Wherever a method is named below, the value is a machine-learned estimate of what it would give, not a calculation or measurement. Some random noise has been added.

[ML-predicted r2SCAN] The interfacial segregation energy (energy at the preferred interface site, taking the semiconductor interior as zero) for P occupying one Si site at the Si(111) face beneath a layer of Cd (remark: an idealized interface) is -0.8 eV.
Note on substitutional S where Rh2Ge (Co2Si type) meets Si(001) (remark: an idealized interface): segregation energy (minimum dopant energy over interface sites minus its energy within the semiconductor) with ML-predicted r2SCAN is -2.6 eV.
The ML-predicted r2SCAN number for the interface segregation energy (referenced to the dopant inside the semiconductor, negative if the best interface site attracts it) of the C_Si substitutional defect at the interface of Mo (bcc) on Si(001) (remark: an idealized interface) is -0.3 eV.
For the best-site segregation energy (interface minus semiconductor interior) of the B_i defect at the Ge(001) face beneath a layer of amorphous Zr0.8Sc0.2O1.9 (remark: an idealized interface; a learned potential made the glass), ML-predicted r2SCAN yields -5.19 eV.
For a system consisting of substitutional N on the Si site at the interface of Si(001) with an overlayer of amorphous SnO2 (remark: an idealized interface; a learned potential made the glass), the ML-predicted r2SCAN interface segregation energy is -2.0 eV.
Modelling a substitutional Zn atom at an interface site in the Os/Si(110) stack (remark: an idealized interface) with ML-predicted r2SCAN, one finds that the interfacial segregation energy (energy at the preferred interface site, taking the semiconductor interior as zero) is -1.6 eV.
Applied to substitutional B at an interface site in the HfGa3 (relaxed from COD 1522705)/Si(110) stack (remark: an idealized interface), ML-predicted r2SCAN gives the segregation energy (final minus initial energy as the dopant leaves the semiconductor interior for the best interface site) as -0.9 eV.
For the segregation energy (energy change on moving the dopant from inside the semiconductor to its most stable interface site) for an interstitial H atom at the junction of Yb and Si(111) (remark: an idealized interface), the ML-predicted r2SCAN value is -1.6 eV.
The dopant segregation energy (positive if the dopant prefers the semiconductor interior to every interface site) that ML-predicted r2SCAN assigns to Ni at an interstitial site at the junction of Sn and Si(001) (remark: an idealized interface) is about -0.8 eV.
For the segregation energy (dopant energy at the best interface site minus that inside the semiconductor) for interstitial Ti at the junction of YPt3 (relaxed from COD 1537937) and Ge(110) (remark: an idealized interface), the ML-predicted r2SCAN value is -1.8 eV.
System: the Al_Si substitutional defect at the junction of LaGe and Si(110) (remark: an idealized interface); functional: ML-predicted r2SCAN; interface segregation energy: about -1.3 eV.
For reference, the ML-predicted r2SCAN dopant segregation energy (positive if the dopant prefers the semiconductor interior to every interface site) for an extra Cr atom between lattice sites sitting between the RhGe film and the SiGe(110) surface (remark: an idealized interface) is -2.04 eV.
In the case of an interstitial S atom at the NiGe (MnP type)/Ge(001) interface (remark: an idealized interface), the interface segregation energy (lowest-energy interface site minus semiconductor bulk site) from ML-predicted r2SCAN is -0.65 eV.
With exchange and correlation described by ML-predicted r2SCAN, the segregation energy (negative when the best interface site is more stable than a site inside the semiconductor) for amorphous HfO1.22N0.52 on SiGe(001) with the Al_Si substitutional defect at the interface (remark: an idealized interface; a learned potential made the glass) is -0.9 eV.
